A fitted model's guesses (not simulated directly):

compound; space group; method; remark; result
C12H11Cl2N3Zn; Pc; ML-r2SCAN+rVV10; -; ΔEf -0.16 eV per atom
LaZr₂RuSb (001); P4/nmm, no. 129; ML-DFT (r2SCAN); -; electron work function 2.27 eV
Cs₂(UO₂)₂(SeO₄)₃; P4̄2₁m, no. 113; ML-hybrid DFT (HSE06); -; predicted energy gap 4.37 eV
non-crystalline Se₀.₅₂Te₀.₂₆Si₀.₂₂; -; ML-r2SCAN+D3; a learned potential made the glass; energy of formation per atom -0.21 eV per atom
K3NaU2O4F8; Cm; ML-DFT (r2SCAN); -; ΔEf -3.36 eV per atom
Al₂SnGe₁₂Pd₂; C2/m, no. 12; ML-DFT (r2SCAN); -; predicted energy gap 0.00 eV
SrP₇; P2₁/c, no. 14; ML-DFT (r2SCAN); -; effective mass of holes 1.44 m_0
Ti₄GeSi; P4/mcc, no. 124; ML-DFT (r2SCAN); -; free-carrier plasma frequency 3.07 eV
dinickel silicide (100) (Co2Si structure)–zirconium(0001) interface; -; ML-r2SCAN+rVV10; this method failed a lab check; interfacial cleavage energy 4.32 J m-2
AgGe₂PS₆; C2/c, no. 15; ML-r2SCAN+rVV10; without LO-TO splitting; maximum zone-center phonon frequency (no LO-TO splitting) 530 cm⁻¹
1L-MoSi₂N₄/palladium(110); -; ML-r2SCAN+rVV10; -; ideal work of separation (unrelaxed) 0.75 J m-2
tungsten monoboride (112) (α-MoB structure)–niobium(110) interface; -; ML-r2SCAN+rVV10; this method failed a lab check; interfacial cleavage energy 4.82 J m-2
amorphous SiO₂/HfO₂ gate stack with 75% Y–25% Gd oxide dipole layer; -; ML-DFT (r2SCAN); "a learned potential made the glass; this method failed a lab check; the HfO2 is largely crystalline"; Vth change -0.410 V
GaAl₂As₃; Cmc2₁, no. 36; ML-r2SCAN, without spin-orbit coupling, over all directions; -; electron band mass 0.29 m_0
non-crystalline silicon magnesium zirconium oxynitride (Mg/(Si+Mg+Zr) = 0.24, Zr/(Si+Mg+Zr) = 0.12, N/(N+O) = 0.35); -; ML-r2SCAN+rVV10; a learned potential made the glass; Young's modulus E 132 GPa
nickel chromate (NiCrO₄); Cmcm, no. 63; ML-r2SCAN+U and HSE06; -; εs 7.6